These notes report only estimates from a machine-learned model of what the named methods would give, not calculations or measurements. Some random noise has been added.

We consider a pair of adjacent defects in SiO2 comprising As substituting for O and the As_O substitutional defect, for which the ML-HSE06 pair binding strength (energy by which the neutral pair lies below its separate neutral constituents) is 1.3 eV.
The interfacial work of separation (both surfaces relaxed, impurity retained by the one that binds it more strongly) obtained with ML-r2SCAN for the W(110)/N-ended ε-TaN-type TaN(11-21) interface after the addition of F at 13.6 atoms per nm² (remark: not checked against measurements) is 0.1 J/m2.
The relaxed separation work (lower of the values for leaving the impurity on the film or on the substrate) for an interface holding 1.1e15 atoms/cm² of H between Nb(110) and ilmenite-type MgTiO3(10-14) (remark: not checked against measurements), according to ML-r2SCAN, is about 1.1 J/m².
If you need the pairing energy (isolated neutral defects minus neutral pair, positive if bound) for an extra Cr atom between lattice sites and Cl substituting for O on neighbouring sites in SnO2 (P42/mnm), ML-HSE06 gives -0.7 eV.
The ML-HSE06 value of the binding energy (neutral pair relative to its separate neutral parts, positive if bound) for substitutional Nb on the Si site adjacent to one Zr atom in place of a host Si atom in SiGe (F-43m) is 0.11 eV.
ML-HSE06 | the defect formed when a vacant Sb site captures Ta at an interstitial site in GaSb (F-43m) (remark: all defects neutral) | defect-pair binding energy | 2.2 eV
In the ML-r2SCAN description of an interstitial C atom at an interface site in the TaNi3/Si(001) stack (remark: an idealized interface), the dopant segregation energy is -2.3 eV.
For an interstitial B atom attached to a vacancy with two C on neighbouring lattice sites in germanium (remark: all defects neutral), the ML-HSE06 interstitial-to-cluster binding energy is 5.69 eV.
In this work, the neutral-pair binding energy for an extra Ti atom between lattice sites with the Ni_i defect as its nearest neighbour in SnO2 (P42/mnm) at the ML-HSE06 level is about 0.51 eV.
ML-r2SCAN+rVV10 predicts the relaxed work of separation (cost per unit area of detaching the film, with the impurity on the more favourable face) for Ag(111) in contact with SrO-ended cubic perovskite-type SrTiO3(001) across an interface containing Zr impurities at 5.5e14 cm⁻² (remark: this method failed a lab check: a work of adhesion's change between two substrates) to be 2.4 J/m².
Note that the ML-r2SCAN interface segregation energy (lowest-energy interface site minus semiconductor bulk site) for one Ta atom in an interstitial position at the MgPd (relaxed from COD 1538006)/Si(111) interface (remark: an idealized interface) is -1.5 eV.
